Values estimated by a neural network for materials that may not exist (not simulated directly).

We ran ML-r²SCAN on cubic PaFeSn (space group No. 216) and found that its bulk elastic modulus is 99 GPa. When InZr7N8 (space group Fm-3m) is calculated with ML-r²SCAN, the bulk elastic modulus is 243 GPa. When hexagonal NbSb₂ (space group No. 194) is calculated with ML-r2SCAN+rVV10, the bulk elastic modulus is 102 GPa. We ran ML-r2SCAN+rVV10 on Zn2NI (space group Pnma) and found that its bulk elastic modulus is 66 GPa. We ran ML-r²SCAN on triclinic EuCr₂TeO₇ (space group No. 2) and found that its bulk elastic modulus is 107 GPa. When tetragonal MgRe₂Al (space group No. 99) is calculated with ML-r²SCAN, the bulk elastic modulus is 170 GPa. When rhombohedral CaY₂Si₂S₂ (space group No. 166) is calculated with ML-r²SCAN, the bulk elastic modulus is 80 GPa. We ran ML-r2SCAN+rVV10 on monoclinic Rb₂In₁₀Ag₃PS₂₀ (space group No. 11) and found that its bulk elastic modulus is 42.9 GPa.